ML-r2SCAN predicts that ordered Ba0.5Ca1.5AcSbO6 (P1) has an electron effective mass of 0.49 m₀. ML-r2SCAN+rVV10 predicts that ordered Cs0.75Rb0.25GeAsF6 (P-1) has an electron effective mass of 3.8 m₀. ML-r2SCAN predicts that Cr2O8RbSc (P-3) has an electron effective mass of 2.22 m₀. ML-r2SCAN+rVV10 gives ordered Mg2PI0.5Br0.5 (I-42m) an electron effective mass of 0.30 m₀. ML-r2SCAN+rVV10 predicts that cesium lead sulfide (Cs6PbS4) (P63mc) has an electron effective mass of 1.29 m₀. ML-r2SCAN gives Cs2HfU3Se12 (R-3m) an electron effective mass of 7.6 m₀. ML-r2SCAN predicts that Ca7Ge3H3Na (Pnma) has an electron effective mass of 0.79 m₀. ML-r2SCAN+rVV10 predicts that La2OS2 (C2/m) has an electron effective mass of 0.98 m₀. ML-HSE06 with spin-orbit coupling where it matters, over all directions gives GeN3Ta (Pmn21) an electron effective mass of 0.58 m₀. ML-r2SCAN+rVV10 predicts that Rb2PdIBr5 (I4mm) has an electron effective mass of 0.33 m₀. ML-r2SCAN gives S2SbTl (R-3) an electron effective mass of 0.56 m₀. ML-r2SCAN+rVV10 gives C10H12N2O6SMg (C2/c) an electron effective mass of 6.2 m₀. ML-r2SCAN+U gives NaCo3TeO9 (Pnma) an electron effective mass of 5.0 m₀. ML-r2SCAN predicts that GeNiSe4Zn2 (P1) has an electron effective mass of 1.66 m₀. ML-r2SCAN+rVV10 predicts that mercury rhodium oxide (HgRh2O4) (Fd-3m) has an electron effective mass of 0.42 m₀. ML-r2SCAN predicts that Ba6Ti2Si3O5 (P21/c) has an electron effective mass of 1.56 m₀. ML-r2SCAN+U gives FeHIn6Mn3O26Sb3 (Cmmm) an electron effective mass of 5.7 m₀. ML-r2SCAN predicts that BeGeP2 (P-4m2) has an electron effective mass of 0.29 m₀. ML-r2SCAN+rVV10 predicts that thallium manganese indium bromide (TlMnInBr6) (P-4) has an electron effective mass of 1.21 m₀. ML-r2SCAN predicts that H19C14Cl3O4 (P21) has an electron effective mass of 10.5 m₀. ML-r2SCAN+U gives Ca2Cl2CoO10Te4 (P-1) an electron effective mass of 2.48 m₀. ML-r2SCAN gives BrHNa2O3S (Pccn) an electron effective mass of 0.93 m₀. ML-r2SCAN+U predicts that RbMgUCl6 (P-31c) has an electron effective mass of 11.0 m₀. ML-r2SCAN+rVV10 predicts that cesium thallium bismuth telluride (Cs5Tl5Bi2Te8) (C2/m) has an electron effective mass of 0.45 m₀. ML-r2SCAN predicts that F2Mg2OSr2Te2 (I4/mmm) has an electron effective mass of 0.44 m₀. ML-r2SCAN gives barium zinc scandium oxide (BaZn4Sc2O8) (P2/m) an electron effective mass of 0.43 m₀. ML-r2SCAN predicts that Ba5Ge2N6 (C2/c) has an electron effective mass of 0.41 m₀. ML-r2SCAN+U predicts that Ca2O8TeW (I-4) has an electron effective mass of 1.17 m₀. ML-r2SCAN gives aluminum sulfide (AlS) (R-3m) an electron effective mass of 0.57 m₀. ML-r2SCAN+rVV10 gives cerium copper chloride (CeCu2Cl6) (R3) an electron effective mass of 36 m₀. ML-r2SCAN predicts that bismuth iridium sulfide (BiIr3S6) (P-31c) has an electron effective mass of 0.72 m₀. ML-r2SCAN gives BaO9TeW2 (P21) an electron effective mass of 4.5 m₀.